Values estimated by a neural network for known or invented materials.

2L-TaRuSe4 by ML-r2SCAN+rVV10 (remark: this method failed a lab check) -> W_sep 0.360 J m-2
2L-ZrNI by ML-r2SCAN+rVV10 (remark: this method failed a lab check) -> W_sep 0.261 J m-2
2L-BiHBr2 by ML-r2SCAN+rVV10 (remark: this method failed a lab check) -> W_sep 0.210 J m-2
2L-WCl3 by ML-r2SCAN+rVV10 (remark: this method failed a lab check) -> W_sep 0.224 J m-2
2L-LaOI by ML-r2SCAN+rVV10 (remark: this method failed a lab check) -> W_sep 0.257 J m-2
2L-CrTeBr by ML-r2SCAN+rVV10 (remark: this method failed a lab check) -> W_sep 0.248 J m-2
2L-Pd2YTe2 by ML-r2SCAN+rVV10 (remark: this method failed a lab check) -> W_sep 0.441 J m-2
2L-SnAs2Te4 by ML-r2SCAN+rVV10 (remark: this method failed a lab check) -> W_sep 0.342 J m-2